# Surrogate-model predictions for possibly hypothetical materials (not calculations)

With ML-r2SCAN+rVV10 with HSE06 band edges, we obtain for scheelite CaWO4 (112) on a zircon-type CaCrO4 (100) substrate a valence-band offset (CaWO4 minus CaCrO4) of 0.10 eV.